Machine-learning estimates for real and hypothetical materials.

NiCu7Zn4V2Al2 in P3m1
functional: ML-r2SCAN
bulk modulus: 140 GPa

N2S3Cl in C2/m, Cl hopping between interstitial positions, ion charge: 1, path: the easiest
functional: ML-r²SCAN+rVV10 on a learned potential's paths
migration barrier: 0.5 eV